# Predictions of a model fitted to DFT (not first-principles results)

Calculations on ZnBeS2 (I-42d) with ML-HSE06+D3 yield an estimated least direct gap of 4.24 eV.
Calculations on CF (P6$_3$mc) with ML-HSE06 hybrid DFT yield an estimated least direct gap of 5.57 eV.
With ML-HSE06 hybrid DFT, we obtain for NaNdGe$_2$O$_6$ (R32) (remark: 4f levels left out) an estimated least direct gap of 4.86 eV.
With ML-r2SCAN+rVV10, we obtain for Li$_2$NaAsBr$_6$ (Fm$\bar{3}$m) an estimated least direct gap of 3.29 eV.
With ML-r2SCAN meta-GGA, we obtain for Na$_2$UHfP$_4$ (P2/m) an estimated least direct gap of 0.62 eV.
With ML-HSE06 hybrid DFT, we obtain for EuGe$_2$I$_6$ (C2/m) an estimated least direct gap of 2.33 eV.
With ML-HSE06 hybrid DFT, we obtain for Si$_{31}$C$_{33}$ (P$\bar{4}$3m) an estimated least direct gap of 2.86 eV.
Calculations on Sr$_3$B$_2$O$_6$ (I4/mmm) with ML-r2SCAN+rVV10 yield an estimated least direct gap of 3.90 eV.